Estimates for ideal, clean interfaces

| Compound | Method | Remark | Result |
|---|---|---|---|
| Na(100) on an YPt2(100) substrate | ML-r2SCAN+rVV10 | - | interface separation energy 1.34 J/m^2 |
| I4/mmm In(110) on I4/mmm Th2N2Te(103) | ML-r2SCAN+rVV10 | this method failed a lab check: work of separation | interface separation energy 0.79 J/m^2 |
| PdAs2(110) on a Co2Al9(001) substrate | ML-r2SCAN+rVV10 | - | interface separation energy 2.28 J/m^2 |
| CsHgF3(100) on a Ca4Sb2O(001) substrate | ML-r2SCAN+rVV10 | - | interface separation energy 2.39 J/m^2 |
| ThRh3(100) on a Sr3As4(110) substrate | ML-r2SCAN+rVV10 | this method failed a lab check: work of separation | interface separation energy 3.53 J/m^2 |
| LaMg2(100) on a MoSi2(001) substrate | ML-r2SCAN+rVV10 | - | interface separation energy 2.85 J/m^2 |
| I4/mcm Pt3Ge(211) on P212121 BaGeO3(001) | ML-r2SCAN+rVV10 | this method failed a lab check: work of separation | interface separation energy 1.05 J/m^2 |
| cubic La(110) on a MoC(10-10) substrate | ML-r2SCAN+rVV10 | - | interface separation energy 3.61 J/m^2 |
| Pm-3m LaCd(100) on Pm-3m KMgH3(100) | ML-r2SCAN+rVV10 | this method failed a lab check: work of separation | interface separation energy 0.58 J/m^2 |
| Pm-3m HfRu(110) on R-3m LiPb(01-12) | ML-r2SCAN+rVV10 | - | interface separation energy 2.05 J/m^2 |
| P-3m1 ZrTe2(0001) on Cmc21 Y3GaO6(110) | ML-r2SCAN+rVV10 | this method failed a lab check: work of separation | interface separation energy 0.43 J/m^2 |
| I4/mmm In(110) on P-3m1 Er2O2Se(0001) | ML-r2SCAN+rVV10 | this method failed a lab check: work of separation | interface separation energy 0.68 J/m^2 |
| Tb2O2Te(103) on an InGaAs2(100) [zincblende (110)] substrate | ML-r2SCAN+rVV10 | - | interface separation energy 0.64 J/m^2 |
| Pd2Si(0001) on a TaIrTe4(001) substrate | ML-r2SCAN+rVV10 | - | interface separation energy 1.21 J/m^2 |
| NiSi2(111) on an YMg(110) substrate | ML-r2SCAN+rVV10 | - | interface separation energy 2.71 J/m^2 |
| Mo(110) on SiO2(001) (α-cristobalite structure) | ML-r2SCAN+rVV10 | this method failed a lab check: a work of adhesion's change between two substrates | work of interfacial separation per unit area 2.4 J/m^2 |
| NdOBr(001) on a Ba2MgWO6(100) substrate | ML-r2SCAN+rVV10 | - | interface separation energy 0.43 J/m^2 |
| Y2BiO2(001) on a MgAl2Se4(0001) substrate | ML-r2SCAN+rVV10 | this method failed a lab check: work of separation | interface separation energy 0.89 J/m^2 |
| InN(10-10) on a BaO(100) substrate | ML-r2SCAN+rVV10 | - | interface separation energy 0.96 J/m^2 |
| CrSb(10-10) on a WTe2(001) substrate | ML-r2SCAN+rVV10 | - | interface separation energy 0.27 J/m^2 |
| Re(0001) on graphite-type C(0001) | ML-r2SCAN+rVV10 | this method failed its lab check | work of interfacial separation per unit area 0.71 J/m^2 |
| Pm-3m ThRh3(111) on Fm-3m Al(111) | ML-r2SCAN+rVV10 | - | interface separation energy 4 J/m^2 |
| cubic La(110) on a BaZnF4(010) substrate | ML-r2SCAN+rVV10 | this method failed a lab check: work of separation | interface separation energy 0.78 J/m^2 |
| Bi2Te2Se(0001) on a hexagonal CdS(0001)B substrate | ML-r2SCAN+rVV10 | - | interface separation energy 0.39 J/m^2 |